# Learned estimates of DFT results for known or invented materials (not calculations)

Zn$_3$Ni on SiO$_2$ was studied in ML-DFT (r2SCAN) (remark: a learned potential made the glass), where its unrelaxed work of separation equals 0.15 J/m^2.